Machine-learning estimates, not calculations

monoclinic ZrO2, Be_Zr-Li_Zr pair by surrogate HSE06 (remark: shallow levels aren't counted) => 0/-1 level relative to the VBM 1.05 eV
Si-I, Sc at a site normally held by Si with the Ge-on-Si substitution as its nearest neighbour by ML-estimated HSE06 (remark: shallow levels aren't counted) => (0/-1) level measured from the valence band maximum 0.32 eV
beta-Ga2O3 (C2/m), Fe at a site normally held by Ga with Fe at an interstitial site as its nearest neighbour by ML-HSE06 (remark: shallow levels aren't counted) => transition level above valence band (0/-1) 4.18 eV
ferroelectric orthorhombic HfO2, Zr_Hf-Na_i pair by ML-estimated HSE06 (remark: shallow levels aren't counted) => ε(+1/0) referenced to the valence band edge 5.31 eV
alpha-quartz silicon dioxide, vanadium interstitial complexed with a B dopant on a Si site by ML-estimated DFT-HSE06 (remark: shallow levels aren't counted) => transition level above valence band (-1/-2) 7.7 eV
cubic BN, Sn atom occupying a B site beside O on the N site by ML-predicted HSE06 (remark: shallow levels aren't counted) => transition level above valence band (+2/+1) 3.1 eV
α-Al2O3, F occupying one O site and Sc occupying one Al site side by side by surrogate HSE06 (remark: shallow levels aren't counted) => -1/-3 ionization level above the VBM 7.59 eV
CaF2 (Fm-3m), Sn on Ca's site next to Y on Ca's site by surrogate HSE06 (remark: shallow levels aren't counted) => thermodynamic +1/-1 level above the valence band 7.82 eV
wurtzite GaN (P63mc), nearest-neighbor pair of Y substituting for Ga and P substituting for N by ML-predicted HSE06 (remark: shallow levels aren't counted) => E(+5/+4) − E_VBM 0.04 eV
wurtzite ZnO, Hf on the Zn sublattice immediately neighbouring the O monovacancy by estimated HSE06 (remark: shallow levels aren't counted) => transition level above valence band (+4/+2) 0.87 eV
SiGe, ordered as zinc blende (the real alloy is random), nearest-neighbour configuration of B at a site normally held by Ge and substitutional S on the Ge site by estimated HSE06 (remark: shallow levels aren't counted) => 0/-1 ionization level above the VBM 0.98 eV
ZrSiO4 (I41/amd), single Na interstitial next to the N-on-O substitution by estimated HSE06 (remark: shallow levels aren't counted) => +1/0 level relative to the VBM 1.99 eV
beta-Si3N4 (P63/m), Si_N substitutional defect in the first coordination shell of As occupying one N site by estimated HSE06 (remark: shallow levels aren't counted) => location of ε(+3/+2) above the valence band edge 0.24 eV
4H-SiC, As on C's site next to interstitial Fe by estimated HSE06 (remark: shallow levels aren't counted) => +2/+1 charge-state transition energy above the VBM 1.53 eV
cubic Y2O3 (Ia-3), single Cu interstitial and Al occupying one Y site on neighbouring sites by ML-estimated HSE06 (remark: shallow levels aren't counted) => +2/+1 level relative to the VBM 2.31 eV
zinc-blende GaAs (F-43m), one Li atom in place of a host Ga atom paired with the As monovacancy at nearest-neighbour distance by ML-predicted HSE06 (remark: shallow levels aren't counted) => thermodynamic +1/-1 level above the valence band 0.47 eV
alpha-quartz GeO2 (P3121), S_O-Te_O complex by ML-predicted HSE06 (remark: shallow levels aren't counted) => +1/0 thermodynamic level (from VBM) 2.18 eV
orthorhombic Si2N2O, N on O's site next to interstitial Fe by ML-estimated HSE06 (remark: shallow levels aren't counted) => transition level for 0/-1 relative to the VBM 4.61 eV
wurtzite BeO, B on Be's site next to Si on O's site by ML-HSE06 (remark: shallow levels aren't counted) => -3/-5 ionization level above the VBM 9.04 eV
diamond, C interstitial beside substitutional Si on the C sublattice by estimated HSE06 (remark: shallow levels aren't counted) => -1/-2 level relative to the VBM 4.59 eV
tetragonal SrTiO3, nearest-neighbor pair of Si on the Ti site and an Al_Ti substitution by surrogate HSE06 (remark: shallow levels aren't counted) => energy of the +1/-1 transition above the valence band top 0.46 eV
rutile SnO2, F_O substitutional defect with the Ca-on-Sn substitution as its nearest neighbour by ML-HSE06 (remark: shallow levels aren't counted) => transition level above valence band (0/-1) 0.91 eV
zinc-blende InP, V_P-K_i pair by estimated HSE06 (remark: shallow levels aren't counted) => thermodynamic +2/0 level above the valence band 0.79 eV
hafnon, HfSiO4, one Cd atom in place of a host Hf atom as a nearest neighbour of a single Sc atom replacing Hf by estimated HSE06 (remark: shallow levels aren't counted) => -2/-3 charge-state transition energy above the VBM 1.67 eV